Surrogate-model predictions

Compound	Symmetry	Case	Theory	Remark	(−/2−) thermodynamic transition level above the valence band edge [eV]
theta-Al2O3	C2/m	Ti on Al's site next to W on Al's site	ML-predicted HSE	shallow levels aren't counted	6.33